Machine-learning estimates, not calculations

We ran ML-estimated r2SCAN on interstitially diffusing Te in the -2 charge state in CaF2 (fluorite-type) and found that its long-range migration barrier is 1.31 eV.